Surrogate-model predictions

Q: What does ML-r²SCAN+rVV10 give for Cu(111) on Ti-ended Ti5Si3(0001) (Mn5Si3 structure) (remark: this method has passed no lab check, and failed one on pairs that react)?
A: The work of separation is 2.9 J/m².

Q: What does ML-r²SCAN+rVV10 give for Mg2Ge(110) with a cubic CdSe(100) overlayer?
A: The work of separation is 0.9 J/m².

Q: What does ML-r²SCAN+rVV10 give for Co2MnSi(110) with a LaRu2(100) overlayer?
A: The work of separation is 3.5 J/m².

Q: What does ML-r²SCAN+rVV10 give for 4H SiC(10-10) on R-3c Fe2O3(10-11)?
A: The work of separation is 2.7 J/m².

Task: estimate the ML-r²SCAN+rVV10 result for CuGaS2(101) with a Cd(0001) overlayer (remark: this method failed a lab check: work of separation).
Answer: work of separation 0.6 J/m²

Q: What does ML-r²SCAN+rVV10 give for Sn(110) with a FeAl3Si2(110) overlayer?
A: The work of separation is 1.7 J/m².

Task: estimate the ML-r²SCAN+rVV10 result for Ir(111) with a SrRuO3(010) overlayer.
Answer: work of separation 2.7 J/m²

Q: What does ML-r²SCAN+rVV10 give for P6/mmm CoSn(10-10) on P63/mmc Ti2InN(0001)?
A: The work of separation is 4.4 J/m².

Q: What does ML-r²SCAN+rVV10 give for Pm-3m VRh3(100) on P-31c Ti3O(0001)?
A: The work of separation is 6 J/m².

Q: What does ML-r²SCAN+rVV10 give for CoSn(10-10) with a TiIr3(100) overlayer?
A: The work of separation is 4.4 J/m².

Q: What does ML-r²SCAN+rVV10 give for LaRh(010) with an Y2C3(100) overlayer?
A: The work of separation is 1.4 J/m².

Q: What does ML-r²SCAN+rVV10 give for rhombohedral CuAlO2(01-12) with an InN(11-20) overlayer?
A: The work of separation is 1.3 J/m².

Q: What does ML-r²SCAN+rVV10 give for C2/c SrAl4O7(100) on P42/mnm TiO2(101)?
A: The work of separation is 1.1 J/m².

Q: What does ML-r²SCAN+rVV10 give for Ba5Ta4O15(0001) with a Rb2Te(111) overlayer?
A: The work of separation is 0.8 J/m².

Q: What does ML-r²SCAN+rVV10 give for KMgF3(100) with a cubic La(100) overlayer (remark: this method failed a lab check: work of separation)?
A: The work of separation is 0.6 J/m².

Q: What does ML-r²SCAN+rVV10 give for Fm-3m DyH2(110) on P42/mnm GeO2(100) (remark: this method failed a lab check: work of separation)?
A: The work of separation is 2 J/m².

Q: What does ML-r²SCAN+rVV10 give for FePt(001) with a Pd3Sn(100) overlayer?
A: The work of separation is 4.9 J/m².

Q: What does ML-r²SCAN+rVV10 give for Nb5N6(0001) with a CoSi2(110) overlayer?
A: The work of separation is 2.5 J/m².

Q: What does ML-r²SCAN+rVV10 give for Fm-3m Al(100) on I-42m Cu2CdSnS4(001) (remark: this method failed a lab check: work of separation)?
A: The work of separation is 1 J/m².

Q: What does ML-r²SCAN+rVV10 give for K2Te(111) with a NbP(101) overlayer (remark: this method failed a lab check: work of separation)?
A: The work of separation is 0.3 J/m².

Task: estimate the ML-r²SCAN+rVV10 result for AlGaAs2(100) [zincblende (110)] with a LaCuOSe(100) overlayer.
Answer: work of separation 0.7 J/m²

Task: estimate the ML-r²SCAN+rVV10 result for Li2O(111) with a V2C(010) overlayer (remark: this method failed a lab check: work of separation).
Answer: work of separation 1.5 J/m²

Task: estimate the ML-r²SCAN+rVV10 result for ScGe2(021) with a hexagonal Co(10-10) overlayer.
Answer: work of separation 3.1 J/m²

Task: estimate the ML-r²SCAN+rVV10 result for Pm-3m SmRh(110) on R-3m PtCoO2(01-12).
Answer: work of separation 3.1 J/m²